Surrogate-model predictions

Q: What does ML-estimated r2SCAN+rVV10 give for the P6/mmm YCu5(10-10)/Fm-3m ScN(100) interface (remark: this method failed a lab check: work of separation)?
A: The work of separation (WoS) is 1.8 J m⁻².

Q: What does ML-estimated r2SCAN+rVV10 give for the Pm-3m VIr3(110)/R-3m SrSn2As2(0001) interface?
A: The work of separation (WoS) is 2.5 J m⁻².

Q: What does ML-estimated r2SCAN+rVV10 give for the Im-3m Mo(110)/P4/mmm MnIr(112) interface?
A: The work of separation (WoS) is 4.6 J m⁻².

Q: What does ML-estimated r2SCAN+rVV10 give for R-3m PdCoO2(0001) on Fd-3m SrPd2(111)?
A: The work of separation (WoS) is 3.4 J m⁻².

Q: What does ML-estimated r2SCAN+rVV10 give for the R-3m CaCN2(01-12)/P2/c GdTaO4(001) interface?
A: The work of separation (WoS) is 1.2 J m⁻².

Task: estimate the ML-estimated r2SCAN+rVV10 result for the R-3m NaErS2(10-11)/Pnma MoO3(100) interface.
Answer: work of separation (WoS) 0.6 J m⁻²

Q: What does ML-estimated r2SCAN+rVV10 give for the P6/mmm HfB2(0001)/Pm-3m TmIn3(111) interface?
A: The work of separation (WoS) is 3.6 J m⁻².

Task: estimate the ML-estimated r2SCAN+rVV10 result for the P63/mmc Cd(10-11)/P21/c Co2Al9(001) interface.
Answer: work of separation (WoS) 1.9 J m⁻²

Q: What does ML-estimated r2SCAN+rVV10 give for the Pm-3m YPd3(111)/I4/mcm Pt3Ge(101) interface?
A: The work of separation (WoS) is 3.5 J m⁻².

Q: What does ML-estimated r2SCAN+rVV10 give for the interface between Mg(0001) and ZrO2(111) (baddeleyite structure) (remark: this method failed a lab check: a work of adhesion's change between two substrates)?
A: The interfacial cleavage energy is 0.8 J m⁻².

Q: What does ML-estimated r2SCAN+rVV10 give for the Ibam V6Si5(011)/R-3c Ga2O3(10-11) interface (remark: this method failed a lab check: work of separation)?
A: The work of separation (WoS) is 2.3 J m⁻².

Task: estimate the ML-estimated r2SCAN+rVV10 result for the Im-3m Mo(110)/P42/mnm MgH2(101) interface (remark: this method failed a lab check: work of separation).
Answer: work of separation (WoS) 2.4 J m⁻²